Properties predicted by machine learning for materials that may not exist (not calculations)

Within ML-HSE06, triclinic Al3Zn2Ag3 (space group P-1) is found to have an estimated energy band gap of 0.00 eV.
Mg replacing Cu (Mg_Cu) in tetragonal AlInCu2Te4 (space group I-42m) was studied in ML-r²SCAN+rVV10 with HSE06 band edges (remark: further charges may be stable), where its (+1/0) donor level above the valence band equals 1.16 eV.
amorphous MgO–Al2O3 (70.1 mol% MgO, 29.9 mol% Al2O3) was studied in an ML model of a learned potential, where its volumetric mass density equals 2.90 g cm⁻³.
Within ML-r2SCAN, S and Hg on each other's sites in rhombohedral mercury sulfide (space group R3m) (charge: 0) is found to have a formation energy of a close antisite pair of 3.13 eV.
A native Sn interstitial (Sn_i) in monoclinic Sn5BaS11 (space group P2_1/c) was studied in ML-r²SCAN with HSE06 band edges (remark: further charges may be stable), where its (+1/0) donor level above the valence band equals 1.80 eV.
tetragonal Pd2Ba5Si (space group I4/mcm) was studied in ML-r2SCAN, where its plasma energy ħω_p equals 1.66 eV.
LiPb2B5O10 (space group P21/m) was studied in ML-r2SCAN, where its high-frequency dielectric constant equals 3.45.
Within ML-HSE06 + SOC, the GaAs0.375Sb0.625/In0.5625Al0.3125Ga0.125P heterojunction, pseudomorphic on AlP0.8125Sb0.1875(001) (remark: this method failed a lab check) is found to have a conduction band offset (In0.5625Al0.3125Ga0.125P relative to GaAs0.375Sb0.625) of 0.10 eV.
Within ML-r2SCAN, a Lu3Y electrode on amorphous HfO2 (remark: a learned potential made the glass; this method failed a lab check) is found to have a Φm,eff of 3.33 eV.
amorphous ZrO2–HfO2–SrO (51 mol% ZrO2, 35 mol% HfO2, 14 mol% SrO) was studied in ML-r²SCAN+rVV10 (remark: a learned potential made the glass), where its ΔEf equals -3.66 eV/atom.
Within ML-r2SCAN, Au and In on each other's sites in tetragonal In7AuLa2 (space group P-4m2) (charge: 0) is found to have a formation energy of a close antisite pair of 0.03 eV.
Within ML-HSE06, monoclinic Mo12Gd7TlO48 (space group Cm) is found to have an estimated energy band gap of 4.35 eV.
Within ML-r²SCAN with HSE06 band edges, a PdIn/Si(111) Schottky contact, with segregated Zn (remark: this method failed a lab check) is found to have an electron barrier height of 0.67 eV.
Rb2Te3 (space group Immm) was studied in ML-r2SCAN, where its E_f equals -0.86 eV/atom.
A neutral O vacancy in In2Ga2Hf5O16 (space group P-1) (O-rich) was studied in ML-r2SCAN, where its formation enthalpy equals 4.61 eV.
Within ML-r2SCAN, a dilute V solute in bcc tantalum is found to have a solution enthalpy referenced to the pure solute element of 0.31 eV.
Within ML-r²SCAN with HSE06's shift, amorphous SiO2–Nb2O5–HfO2–B2O3 (61.9 mol% SiO2, 14.9 mol% Nb2O5, 19 mol% HfO2, 4.2 mol% B2O3) (remark: a learned potential made the glass; this method failed a lab check) is found to have an estimated optical band gap Eg from the Tauc plot of 4.70 eV.
A dilute Co solute in Cr (space group Im-3m) was studied in ML-r2SCAN, where its solution enthalpy referenced to the pure solute element equals 0.55 eV.
Hf3VC3 (space group Cmcm) was studied in ML-r2SCAN, where its ρ(300 K) equals 29.2 uOhm cm.
A neutral Mg vacancy in Ba5MgIn4 (space group P2/c) (Mg-rich) was studied in ML-r2SCAN, where its formation enthalpy equals 0.22 eV.
amorphous Ta2O5–Nb2O5–TiO2 (43.1 mol% Ta2O5, 19.5 mol% Nb2O5, 37.4 mol% TiO2) was studied in ML-r2SCAN (remark: a learned potential made the glass), where its static relative permittivity equals 22.0.
Within ML-PBEsol, Er3SbIr3Rh3 (space group Pm) is found to have a rigidity modulus of 65 GPa.
orthorhombic SrBaSiO4 (space group P2_12_12_1) was studied in ML-HSE06, where its static dielectric constant κ equals 14.1.
Within ML-r2SCAN, cubic calcium polonide (space group Fm-3m) is found to have a high-frequency dielectric constant ε∞ (r2SCAN) of 6.81.